# Output of a DFT surrogate for materials that may not exist

amorphous SiO<sub>2</sub>/HfO<sub>2</sub> stack with an oxide layer whose cations are 50% polonium and 50% zirconium; ML-r2SCAN meta-GGA (remark: a learned potential made the glass; this method failed a lab check; the HfO2 is largely crystalline); threshold shift -0.679 V
Zr3RuC [P4/mmm]; ML-r2SCAN meta-GGA; formation energy -0.59 eV/atom
Au (gold) [#139], dilute As impurity; ML-r2SCAN meta-GGA; heat of solution from its element 0.91 eV
Ba<sub>0.5</sub>Sr<sub>0.5</sub>HfO<sub>3</sub>/BaTiO<sub>3</sub>, strained to PbZr<sub>0.5</sub>Hf<sub>0.5</sub>O<sub>3</sub> (001); an ML model of a dielectric-dependent hybrid+SOC (remark: this method failed a lab check); electron barrier from the first layer into the second -2.16 eV
Ba1 Bi1 F1 Mg1 [#129], substitutional Rh impurity at the Bi site (Rh<sub>Bi</sub>); ML-r2SCAN+rVV10 with HSE06 band edges (remark: further charges may be stable); transition level above valence band (+1/0) 0.19 eV
BaSi2-type strontium digermanide, Ge vacancy (V<sub>Ge</sub>); ML-DD-RSH-CAM (remark: further charges may be stable); transition level above valence band (+1/0) 0.32 eV
amorphous SiO2/HfO2 with an oxide layer of 75% Pb and 25% Ga; ML-r2SCAN meta-GGA (remark: a learned potential made the glass; this method failed a lab check; the HfO2 is largely crystalline); threshold shift -0.769 V
Be1 Cl24 Cs16 Cu7 I8 [#8]; ML-HSEsol; predicted band gap 1.46 eV
Li4 O3 [#187]; ML-r2SCAN+rVV10; formation energy -1.67 eV/atom
Ag5 In1 Ir2 [#71]; ML-r2SCAN meta-GGA; formation energy 0.12 eV/atom
In<sub>0.0625</sub>Al<sub>0.9375</sub>Sb/AlSb, strained to GaSb (001); ML-HSE06+SOC (remark: this method failed a lab check); electron barrier from the first layer into the second 0.01 eV
CoAl (110) deposited on AlPO<sub>4</sub> (10−12); ML-r2SCAN+rVV10 with HSE06 band edges; electron barrier 2.89 eV
a-Sb-Ge-Se (30 at.% Ge and 30 at.% Se, balance Sb); ML-r2SCAN with HSE06's shift (remark: a learned potential made the glass; this method failed a lab check); predicted Tauc gap 0.35 eV
1L-PdSe<sub>2</sub>/Ir (110) interface; ML-r2SCAN+rVV10 with HSE06 band edges (remark: this method failed a lab check); electron barrier 1.04 eV
CuZn2InSe4 [I-42m], N on Se's site, in the growth that favours it most; ML-r2SCAN with HSE06 band edges (remark: further charges may be stable); formation energy with Fermi level in mid gap 2.63 eV
Au<sub>2</sub>O<sub>3</sub> (010) with an Al (111) overlayer; ML-r2SCAN+rVV10 with HSE06 band edges (remark: this method failed a lab check); electron barrier 1.09 eV
Ca<sub>2</sub>SnO<sub>4</sub> (010) with a VTc (100) overlayer; ML-r2SCAN+rVV10 with HSE06 band edges (remark: this method failed a lab check); electron barrier 0.57 eV
orthorhombic BaTiO<sub>3</sub> (100)/Cs<sub>2</sub>SnCl<sub>6</sub> (110) heterojunction; ML-r2SCAN+rVV10 with HSE06 band edges; valence offset (film less substrate) 1.55 eV
In<sub>0.8125</sub>Ga<sub>0.1875</sub>As/In<sub>0.625</sub>Al<sub>0.375</sub>As, strained to In<sub>0.625</sub>Al<sub>0.375</sub>As (001); ML-HSE06+SOC (remark: this method failed a lab check); electron barrier from the first layer into the second 0.48 eV
Sr (111) deposited on AlF<sub>3</sub> (01−12); ML-r2SCAN+rVV10 (remark: this method failed a lab check); work of separation 1.19 J/m²
MgScGaS4 [Imma]; ML-r2SCAN meta-GGA; electronic permittivity by r2SCAN 6.30
Ba2 Dy1 O6 Sb1 [#225]; ML-r2SCAN and PBEsol+U; electronic permittivity 4.18
BaS2 [C2/c], Br on S's site; ML-HSE06 hybrid DFT (remark: further charges may be stable); transition level above valence band (0/-1) 1.72 eV
MgZr2O5 [Cc]; ML-r2SCAN meta-GGA (remark: without LO-TO splitting); highest zone-center phonon 746 cm-1